Estimates from a network trained on simulations for real and hypothetical materials (not simulated directly)

| Formula | Symmetry | Case | Theory | Remark | Result |
|---|---|---|---|---|---|
| glassy SiAsSbS (atomic ratio Si:As:Sb:S = 14:24:24:38) | - | - | an ML model of a learned potential | - | mass density 3.65 g/cm³ |
| Hf (0001)/W-terminated WC (0001) (tungsten carbide structure) stack | - | - | ML-r2SCAN+rVV10 | this method failed a lab check | ideal work of separation 4.78 J m⁻² |
| Ga₂O₃ | Pbcn, orthorhombic | neutral Ga-site vacancy, gallium chemical potential at its upper limit | ML-DFT-r2SCAN | - | ΔEf 9.20 eV |
| Nd2Pd5Ge2 | P4/mmm | (001) surface | ML-RPBE | - | H adsorption energy (RPBE) -0.30 eV |
| Nd₃Hf₂Th₃TaRe₃ | R3̄m, rhombohedral | - | ML-DFT-r2SCAN | - | plasma frequency ωp 2.93 eV |
| Na₂CeSe₃ | C2/c, monoclinic | - | ML-DFT-r2SCAN | - | predicted bandgap 1.09 eV |
| GeSiTe₃(001) | C2/m, monoclinic | - | ML-r2SCAN+D4 | - | valence band maximum below the vacuum level 4.98 eV |
| RuZn₃ contact to Si (110), with Au segregated at the interface | - | - | ML-r2SCAN with HSE06 band edges | this method failed a lab check | n-type Schottky barrier height 0.58 eV |
| Ga₂F₅ | C2/c, monoclinic | - | ML-r2SCAN+U and HSE06 | - | static dielectric constant κ 11.3 |
| Mo3NaRe2O8 | P-3m1 | (11-20) surface | ML-DFT-r2SCAN | - | valence band maximum below the vacuum level 4.37 eV |
| SrBiAgSe₃ | Cmcm, orthorhombic | - | ML-r2SCAN and r2SCAN+rVV10 | - | static dielectric constant κ 59.2 |
| ScAl₃ (111) (Pm3̄m) contact on ScAlN₂ (100) (Pmc2₁) [wurtzite (11-20)] | - | - | ML-r2SCAN+rVV10 with HSE06 band edges | this method failed a lab check | n-type Schottky barrier height 1.67 eV |
| Ni5Pt | Cm | - | ML-DFT-r2SCAN | without LO-TO splitting | highest-frequency Γ mode without LO–TO splitting 278 cm-1 |
| TaYN2 | P4/mmm | Y and Ta on each other's sites, charge: 0 | ML-DFT-r2SCAN | - | energy cost of swapping two nearby atoms -0.14 eV |
| amorphous Si47La21Al18Hf14 oxide | - | - | ML-r2SCAN+rVV10 | a learned potential made the glass | Young's modulus (Y) 85 GPa |
| ZnSnNb₂O₈(112̄) | C2/c, monoclinic | from the bulk band edges | ML-DFT-r2SCAN | - | valence band maximum below the vacuum level 7.97 eV |
| Y₂SiO₅ (111̄) (C2/c)/La₂SiO₅ (100) (P2₁/c) stack | - | - | ML-r2SCAN+rVV10 with HSE06 band edges | - | Ev(Y₂SiO₅) - Ev(La₂SiO₅) -0.18 eV |
| K7GaAs2 | C2/m | - | ML-DFT-r2SCAN | - | predicted bandgap 0.00 eV |
| Ra₂CeAg₅S₆ | C2/m, monoclinic | - | ML-r2SCAN+rVV10 | - | mean κ_lat at 300 K with no phonon–isotope scattering (r2SCAN phonon BTE) 0.68 W m⁻¹ K⁻¹ |
| glassy Si₂₈.₂La₂.₄Al₂.₁Ba₂.₁O₆₅.₂ | - | - | ML-r2SCAN with HSE06's shift | a learned potential made the glass; this method failed a lab check | predicted E_Tauc 6.67 eV |
| Y3Pt2Ge3 | Cmcm | - | ML-DFT-r2SCAN | - | plasma frequency ωp 2.76 eV |
| Li₂Fe₅Si₅O₁₆ | P1, triclinic | - | ML-r2SCAN+U | - | compression modulus 79 GPa |
| Na (110)/ZrSiO₄ (100) (zircon structure) stack | - | - | ML-r2SCAN+rVV10 with HSE06 band edges | - | n-type Schottky barrier height 1.06 eV |
| Sn₃WS₈F₄₈ | C2/m, monoclinic | - | ML-DFT-HSE06 | - | predicted bandgap 3.89 eV |
| Tc₃P | P4₂/n, tetragonal | - | ML-DFT-r2SCAN | - | ΔHf -0.38 eV per atom |
| BL Zn₃Ga₂S₆ | - | - | ML-r2SCAN+rVV10 | this method failed a lab check | W_sep 0.399 J m⁻² |
| MoSi₂ (110)–ML ZrS₃ interface | - | - | ML-r2SCAN+rVV10 | - | work per unit area to rigidly separate the interface 1.48 J m⁻² |
| Sc2Si9B36C | Cm | - | ML-DFT-HSE06 | - | predicted bandgap 1.41 eV |
| Zn₆Mo₇N₁₈ | I4̄3m, cubic | neutral N-site vacancy, nitrogen chemical potential at its upper limit | ML-DFT-r2SCAN | - | ΔEf 1.02 eV |
| Sc2Ir2Zn | Immm | - | ML-DFT-r2SCAN | - | plasma frequency ωp 4.17 eV |
| film of largely disordered SrCr on a-ZrO₂ | - | - | ML-DFT-r2SCAN | a learned potential made the glass; this method failed a lab check | effective work function 3.53 eV |
| MoS₂ (0001) (R3m) deposited on ZnSb₂O₆ (100) (P4₂/mnm) | - | - | ML-r2SCAN+rVV10 | this method failed a lab check | ideal work of separation 0.29 J m⁻² |